Learned estimates of DFT results for known or invented materials (not simulated directly):

Calculations on Sc₂CeCs₂Se₆ (C2/m, #12) with ML-r²SCAN+rVV10 yield an effective mass (holes) of 1.16 m_0.
Calculations on NiSi₂(111)/MoSi₂N₄ monolayer with ML-r²SCAN+rVV10 yield an unrelaxed W_sep of 0.31 J m⁻².
Calculations on the V₄Zn₃O₁₂Br₂ (001) surface (P1̄, #2) with ML-r²SCAN+rVV10 yield a valence band maximum below the vacuum level of 7.73 eV.
Calculations on amorphous TaAlON (24.1 at.% Ta, 9.4 at.% Al, 51.3 at.% O and 15.3 at.% N) with ML-r²SCAN with HSE06's shift (remark: a learned potential made the glass; this method failed a lab check) yield an estimated E_Tauc of 3.74 eV.
With ML-r2SCAN meta-GGA, we obtain for the (131) surface of NbZnAl (Cmcm) a γ_surf of 1.97 J m⁻².
With ML-r²SCAN+rVV10, we obtain for BaPdThSe3 (Cmcm) (at 300 K) a monoisotopic lattice thermal conductivity of 1.33 W m-1 K-1.
With ML-r2SCAN meta-GGA, we obtain for a Mo₃Tl/a-ZrO₂ gate stack, with 4.5 interfacial O atoms per nm² (remark: a learned potential made the glass) a rigid work of separation of 2.40 J m⁻².
With ML-r2SCAN meta-GGA, we obtain for amorphous aluminum tantalum oxide (Al₀.₈₁Ta₀.₁₉O₁.₆₉) (remark: a learned potential made the glass) an ε(0) of 10.4.
With ML-r²SCAN+rVV10, we obtain for P-6m2 WN(10-10) on R-3m NaYS2(0001) (remark: this method failed a lab check) a work of separation per unit area of 0.40 J m⁻².
With ML-r²SCAN+rVV10, we obtain for the Mo₂H₃CuN₄S (010) surface (P2₁/c, #14) (from the bulk band edges) a valence band maximum below the vacuum level of 3.93 eV.
Calculations on the CeNdTeO₆ (0001) surface (P312, #149) with ML-r²SCAN+rVV10 (remark: 4f levels left out) yield a valence band maximum below the vacuum level of 3.45 eV.
With ML-r²SCAN+rVV10, we obtain for Pt₃TiCl₄F₁₂ (P2/m, #10) a conduction-band effective mass of 2.9 m_0.